{"formula": "a-InGaO₃ on top of GaN", "xc": "ML-r²SCAN with hybrid band edges", "remark": "a learned potential made the glass; this method failed a lab check", "electron barrier [eV]": -1.03}
{"formula": "monolayer arsenene on Hf(0001)", "xc": "ML-r²SCAN+rVV10 with HSE06 band edges", "remark": "this method failed a lab check", "electron barrier [eV]": 1.07}
{"formula": "Ba₄SiP₄", "sg": "P4̄3n", "xc": "ML-r²SCAN+rVV10", "mean lattice thermal conductivity with one isotope of each element at 300 K by the Boltzmann equation in r2SCAN [W/(m K)]": 2.21}
{"formula": "Ca3Te2Br2", "sg": "C2/m", "xc": "ML-r²SCAN+rVV10", "hole mass [m_e]": 0.81}
{"formula": "NbBaAs₃S₉", "sg": "P2₁/c", "xc": "ML-r²SCAN and PBEsol", "static dielectric constant": 13.9}
{"formula": "HfO₂(101̄) (P2₁/c) deposited on Po(100) (Pm3̄m)", "xc": "ML-r²SCAN+rVV10", "remark": "this method failed a lab check", "work of separation [J/m²]": 0.59}
{"formula": "GaNb2Te3", "sg": "P4/mmm", "case": "(100) surface", "xc": "ML-RPBE", "adsorption energy of C by RPBE [eV]": 3.23}
{"formula": "largely disordered HfW/a-ZrO₂ gate stack, interfacial oxygen 4.5 nm⁻²", "xc": "ML-r2SCAN meta-GGA", "remark": "a learned potential made the glass; this method failed a lab check", "effective work function [eV]": 3.66}
{"formula": "ScNi7", "sg": "Fm-3m", "xc": "ML-r2SCAN meta-GGA", "phonon-limited resistivity at 300 K [μΩ cm]": 10.2}
{"formula": "Ca2La3Ti2AlPN4", "sg": "P1", "case": "(1-10) surface", "xc": "ML-r2SCAN meta-GGA", "surface energy [J/m2]": 1.01}
{"formula": "amorphous Ta₂O₅-doped Al₂O₃ (8 mol% Ta₂O₅)", "xc": "ML-r²SCAN+rVV10", "remark": "a learned potential made the glass", "Young's modulus [GPa]": 160}
{"formula": "a-Al₀.₆La₀.₄O₀.₉₁N₀.₃₉ on top of SiGe₃", "xc": "ML-r²SCAN with hybrid band edges", "remark": "a learned potential made the glass; this method failed a lab check", "electron barrier [eV]": 1.97}
{"formula": "a-Al₂O₃-TeO₂-GeO₂ (28.4 mol% TeO₂ and 22.4 mol% GeO₂, balance Al₂O₃)", "xc": "ML-r²SCAN with HSE06's shift", "remark": "a learned potential made the glass; this method failed a lab check", "estimated Tauc gap [eV]": 4.39}
{"formula": "CuPd(110) coating on Zr-terminated CaZrO₃(010)", "xc": "ML-r²SCAN+rVV10", "remark": "this method failed a lab check", "work of separation [J/m²]": 1.42}
{"formula": "Mn₃La₂Ca₃Sb₂O₆", "sg": "P2₁/c", "xc": "ML-r2SCAN meta-GGA", "bulk modulus [GPa]": 79}
{"formula": "TiAgO₂", "sg": "P2/m", "xc": "ML-r²SCAN+U", "formation energy [eV/atom]": -2.35}
{"formula": "Co₇₅Si₁₄P₁₁ metallic glass", "xc": "ML-r2SCAN meta-GGA", "remark": "a learned potential made the glass; the modulus is about 15% above a fully relaxed glass's", "Young's modulus [GPa]": 172}
{"formula": "Y₄BaO₇", "sg": "C2/c", "xc": "ML-r2SCAN meta-GGA", "electronic permittivity": 3.52}
{"formula": "carborundum", "sg": "P3m1", "case": "Mn on the Si site (Mn_Si), in the growth environment that most promotes this defect", "xc": "ML-r²SCAN with HSE06 band edges", "remark": "further charges may be stable", "formation energy with Fermi level in mid gap [eV]": 2.35}
{"formula": "Ti₄CrCaO₁₀", "sg": "P4/ncc", "xc": "ML-r²SCAN+U", "mean electron effective mass [m_e]": 2.45}
{"formula": "ordered Ba₀.₅Sr₀.₅Al₂O₄", "sg": "P2₁", "xc": "ML-r2SCAN meta-GGA", "static dielectric constant": 9.5}
{"formula": "Ag11As6O26", "sg": "P-1", "xc": "ML-r²SCAN+U", "bulk modulus [GPa]": 66}
{"formula": "KCoMn2O6", "sg": "Cmcm", "case": "Mn migration by the vacancy mechanism, charge: 2, path: the easiest", "xc": "ML-r²SCAN on a learned potential's paths", "migration barrier [eV]": 2.10}
{"formula": "amorphous Ge19Si6Te65Se10", "xc": "ML-r²SCAN+D3", "remark": "a learned potential made the glass", "formation energy [eV/atom]": 0.02}
{"formula": "amorphous W52Ga27Si21 oxide", "xc": "ML-r²SCAN+rVV10", "remark": "a learned potential made the glass", "density [g/cm³]": 4.64}
{"formula": "C₁₈H₁₂N₆", "sg": "P1̄", "xc": "ML-r²SCAN+rVV10", "shear modulus [GPa]": 5.8}
{"formula": "La₃Na₃Se₄S₂", "sg": "P1", "xc": "ML-r²SCAN+rVV10", "estimated band gap [eV]": 2.41}
{"formula": "a-S₄₅Ge₄₃Sb₁₂", "xc": "ML-r²SCAN+D3", "remark": "a learned potential made the glass", "estimated gap without tail states [eV]": 1.43}
{"formula": "SnH₂F₂", "sg": "P2₁", "xc": "ML-HSE06 hybrid DFT", "estimated band gap [eV]": 4.71}
{"formula": "MgCd2ZnSe4", "sg": "I-4", "case": "interstitial H, in the growth that favours it most", "xc": "ML-r²SCAN+rVV10 with HSE06 band edges", "remark": "further charges may be stable", "formation energy with Fermi level in mid gap [eV]": 1.65}
{"formula": "IrMoTa₂", "sg": "Fm3̄m", "case": "(110) surface plane", "xc": "ML-r2SCAN meta-GGA", "work function [eV]": 4.67}
{"formula": "InHg₃S₄", "sg": "I4̄2m", "xc": "ML-HSE06 hybrid DFT", "estimated band gap [eV]": 0.00}